| Compound | Space group | Functional | Remark | Result |
|---|---|---|---|---|
| ScSn2/AlP(001) | - | ML-r²SCAN | - | energy per unit interface area 0.30 J/m2 |
| CuGa2Ge5Pd4Pt10 | I4/mmm | ML-r²SCAN | - | plasma frequency 3.82 eV |
| Fe(110) on Mo-ended Mo3Si(001) (A15 structure) | - | ML-r2SCAN+rVV10 | this method failed a lab check | reversible work per unit area to separate the interface into two free surfaces 4.17 J/m2 |
| (21-31) Hf12La9Mg3Ti6Zr2 surface | R3m | ML-r²SCAN | - | specific surface energy 1.26 J/m2 |